Task: estimate the ML-r2SCAN result for Na₂BaZnAs₂ (Pmc2₁, no. 26).
Answer: electron effective mass 0.119 electron masses